Estimated by a model fitted to DFT

crystal	functional	remark	work of separation [J/m²]
Ti₃InN (100) covered by NdSe (100)	ML-predicted r²SCAN+rVV10	-	2.11
Pnma Ru2Si(100) on Fm-3m SrO(100)	ML-predicted r²SCAN+rVV10	this method failed a lab check: work of separation	1.7